Surrogate-model predictions

Task: estimate the surrogate HSE06 result for Nb on Sr's site next to Ni on Sr's site in tetragonal SrTiO3 (I4/mcm) (remark: shallow levels aren't counted).
Answer: transition level above valence band (+2/+1) 2.59 eV

Task: estimate the ML-estimated HSE06 result for Be on La's site next to Sc on La's site in hexagonal La2O3 (P-3m1).
Answer: binding energy (positive if they attract) (Be_La(+1) + Sc_La(+1) → Be_La–Sc_La(+2)) 0.54 eV

Q: What does ML-predicted HSE06 give for the P_Si–Zr_Si pair in beta-Si3N4?
A: The binding energy (positive if they attract) (P_Si(+1) + Zr_Si(0) → P_Si–Zr_Si(+1)) is 0.28 eV.

Q: What does ML-estimated HSE06 give for the Ca_Hf–H_i pair in Hf1 O4 Zr1 (No. 7) (an ordered alloy) (remark: shallow levels aren't counted)?
A: The transition level above valence band (-1/-3) is 4.23 eV.

Q: What does estimated HSE06 give for the Li_In–H_i pair in bixbyite In2O3 (remark: shallow levels aren't counted)?
A: The transition level above valence band (+2/+1) is 0.21 eV.

Task: estimate the ML-predicted HSE06 result for the H_i–Li_i pair in ZB GaAs.
Answer: binding energy (positive if they attract) (Fermi level at the valence band's top) -0.23 eV

Q: What does ML-predicted HSE06 give for Cu on Ga's site next to interstitial K in beta-Ga2O3 (C2/m) (remark: shallow levels aren't counted)?
A: The transition level above valence band (+1/0) is 1.3 eV.

Q: What does ML-estimated r²SCAN give for migration of the As_C–Va_C pair in C1 Si1 (No. 186) (4H, q = +1)?
A: The migration barrier is 4.94 eV.